ML estimates for possibly hypothetical materials (not first-principles results)

[ML-r²SCAN+rVV10] glassy Ge0.11Te0.37S0.52 (remark: a learned potential made the glass): mean coordination = 2.3